Predictions of a model fitted to DFT for real and hypothetical materials (not simulated directly):

We ran ML-RPBE on the (010) surface of Y6GaSe4 (Cmcm) and found that its adsorption energy of H by RPBE is -0.91 eV.

We ran ML-r²SCAN+rVV10 on TlHg3Zn3SnSb3Se12 (R3, no. 146) and found that its estimated band gap is 1.42 eV.